Surrogate-model predictions

Q: What does surrogate DFT-HSE06 give for K on Al's site next to Mn on Al's site in α-Al2O3 (space group R-3c)?
A: The binding energy (positive if they attract) (K_Al(+1) + Mn_Al(+2) → K_Al–Mn_Al(+3)) is 0.24 eV.

Task: estimate the ML-predicted DFT-HSE06 result for the N_Ga–V_Ga pair in wurtzite gallium(III) nitride (space group P63mc).
Answer: binding energy (positive if they attract) (N_Ga(+1) + v_Ga(-1) → N_Ga–v_Ga(0)) 2.27 eV

Q: What does surrogate DFT-HSE06 give for Br on O's site next to P on Ti's site in rutile TiO2 (space group P42/mnm)?
A: The binding energy (positive if they attract) (Br_O(+3) + P_Ti(+1) → Br_O–P_Ti(+4)) is 0.36 eV.

Task: estimate the surrogate DFT-HSE06 result for the C_O–Fe_Si pair in disilicon dinitride oxide (space group Cmc21).
Answer: binding energy (positive if they attract) (C_O(+1) + Fe_Si(+1) → C_O–Fe_Si(+2)) 1.93 eV

Task: estimate the ML-predicted DFT-HSE06 result for the C_O–I_O pair in α-quartz silicon dioxide.
Answer: binding energy (positive if they attract) (C_O(-1) + I_O(+1) → C_O–I_O(0)) 2.45 eV

Q: What does ML-DFT-HSE06 give for the S_O–Ti_Mg pair in rock-salt magnesia?
A: The binding energy (positive if they attract) (S_O(0) + Ti_Mg(0) → S_O–Ti_Mg(0)) is 0.45 eV.

Task: estimate the ML-estimated DFT-HSE06 result for the Ca_In–Zn_In pair in bixbyite indium(III) oxide.
Answer: binding energy (positive if they attract) (Fermi level at the host's own trapped hole's level) 0.86 eV

Task: estimate the surrogate DFT-HSE06 result for In on Zr's site next to Mg on Zr's site in monoclinic ZrO2 (space group P21/c).
Answer: binding energy (positive if they attract) (In_Zr(-1) + Mg_Zr(-2) → In_Zr–Mg_Zr(-3)) -0.26 eV

Task: estimate the surrogate DFT-HSE06 result for the Na_C–C_i pair in 4H-silicon carbide.
Answer: binding energy (positive if they attract) (Na_C(-1) + C_i(0) → Na_C–C_i(-1)) 2.8 eV

Q: What does surrogate DFT-HSE06 give for the N_i–N_i pair in monoclinic hafnia?
A: The binding energy (positive if they attract) (N_i(-1) + N_i(-1) → N_i–N_i(-2)) is 0.64 eV.

Task: estimate the ML-estimated DFT-HSE06 result for the N_As–Sr_Al pair in zinc-blende aluminum arsenide.
Answer: binding energy (positive if they attract) (Fermi level at the conduction band's bottom) 0.95 eV

Task: estimate the surrogate DFT-HSE06 result for B on N's site next to interstitial vanadium (V, which isn't a vacancy) in h-BN (space group P63/mmc).
Answer: binding energy (positive if they attract) (B_N(-1) + vanadium_i(+1) → B_N–vanadium_i(0)) 3.81 eV

Q: What does ML-DFT-HSE06 give for the Sn_Si–Mn_i pair in diamond cubic silicon?
A: The binding energy (positive if they attract) (Sn_Si(0) + Mn_i(+1) → Sn_Si–Mn_i(+1)) is 0.17 eV.

Q: What does surrogate DFT-HSE06 give for Y on Zn's site next to a vacancy of O in wurtzite ZnO (space group P63mc)?
A: The binding energy (positive if they attract) (Fermi level at the valence band's top) is -1.09 eV.

Q: What does ML-DFT-HSE06 give for the P_Ge–Mn_i pair in argutite (germania)?
A: The binding energy (positive if they attract) (Fermi level at the valence band's top) is -0.99 eV.

Task: estimate the ML-estimated DFT-HSE06 result for the O_As–Sc_Ga pair in ZB gallium(III) arsenide.
Answer: binding energy (positive if they attract) (between neutral defects) 0.84 eV

Q: What does ML-estimated DFT-HSE06 give for the B_Ga–H_i pair in zinc-blende gallium(III) phosphide (space group F-43m)?
A: The binding energy (positive if they attract) (Fermi level at the valence band's top) is 0.57 eV.

Task: estimate the ML-estimated DFT-HSE06 result for Mn on Al's site next to interstitial C in wurtzite AlN (space group P63mc).
Answer: binding energy (positive if they attract) (Mn_Al(0) + C_i(+2) → Mn_Al–C_i(+2)) 1.02 eV

Q: What does ML-estimated DFT-HSE06 give for the Se_S–V_W pair in tungstenite (tungsten disulphide) (space group P63/mmc)?
A: The binding energy (positive if they attract) (Se_S(0) + v_W(-3) → Se_S–v_W(-3)) is 0.16 eV.

Q: What does ML-estimated DFT-HSE06 give for Zn on C's site next to interstitial Cl in C (space group Fd-3m)?
A: The binding energy (positive if they attract) (Fermi level at the valence band's top) is 2.44 eV.

Task: estimate the ML-estimated DFT-HSE06 result for the N_O–Si_La pair in hexagonal lanthana (space group P-3m1).
Answer: binding energy (positive if they attract) (N_O(-1) + Si_La(-1) → N_O–Si_La(-2)) 0.38 eV

Q: What does estimated DFT-HSE06 give for the C_Zn–Cl_Se pair in cubic zinc(II) selenide?
A: The binding energy (positive if they attract) (C_Zn(-2) + Cl_Se(+1) → C_Zn–Cl_Se(-1)) is 1.74 eV.

Task: estimate the ML-DFT-HSE06 result for the Al_Ge–Zn_Si pair in zinc-blende SiGe (ordered alloy phase).
Answer: binding energy (positive if they attract) (between neutral defects) 0.46 eV

Task: estimate the surrogate DFT-HSE06 result for the Mn_Sc–Zr_Sc pair in cubic scandia.
Answer: binding energy (positive if they attract) (between neutral defects) 2.75 eV

Q: What does ML-estimated DFT-HSE06 give for the Se_O–Y_Hf pair in hafnon (hafnium orthosilicate)?
A: The binding energy (positive if they attract) (Se_O(+4) + Y_Hf(-1) → Se_O–Y_Hf(+3)) is 1.81 eV.

Q: What does ML-DFT-HSE06 give for Se on O's site next to Sr on Zr's site in HfZrO4 (space group Pc) (an ordered alloy)?
A: The binding energy (positive if they attract) (Fermi level at the host's own trapped hole's level) is 0.9 eV.

Task: estimate the ML-predicted DFT-HSE06 result for the Si_N–Sn_Si pair in beta-silicon nitride.
Answer: binding energy (positive if they attract) (between neutral defects) 1.7 eV